Estimates, from a fitted model

Table. ML-estimated highest phonon frequency [cm⁻¹].
CrSCl (chromium thiochloride) 393
YGaSeO6 795
CaNdCrSe0.4O3.6 636
CuCl4O10 1270
SrGa2P2 342
strontium copper molybdenum oxide SrCu3Mo4O12 746
TmTlGa4Ni2Se10 304
Ca1.5Sr0.5H2Se2O7 1487
HfGeS4 428
neodymium silver germanide NdAgGe 199
FeI3 (iron triiodide) 214
CaAl2CuO5 850
K2Ca(SiO3)2 1022
Li2Cu(MoO4)2 928
ZrSe1.999Cl0.001 249
NaZnBS3 837
AsMg2O7P 1207
Na0.85Li0.15V2AgO4F4 908
H6C3ClO3 3242
SiSb2 (Pa-3) 286
vanadium cobalt oxide V0.8Co0.2O2 955
Mg(HSe)2 2605
F 1108
zirconium molybdenum oxide ZrMoO4 751
CaMnO2 479
yttrium telluride YTe66 150
CuPd0.95Al0.05F6 604
ZrNiN2 658
RbEu3I3Br4 158
GaSb0.9Bi0.1 230
CaTePb2O6 738
Si0.53Mg0.47 385